Predictions of a model fitted to DFT for materials that may not exist

With ML-r2SCAN meta-GGA, we obtain for Zn6TcO8 in #225 a r2SCAN-calculated ε_inf of 5.08.
With ML-HSE06 hybrid DFT, we obtain for Ba5Au2O8 in #139 an electronic part of the relative permittivity (ε_el) of 4.23.